These calculated values have been blurred a little, so none is exact

We ran approximate DFT-HSE06 on the C–Mg complex (CO–MgHf) in ferroelectric orthorhombic hafnium dioxide and found that its (+2/+4) charge transition level below the CBM is 3.7 eV.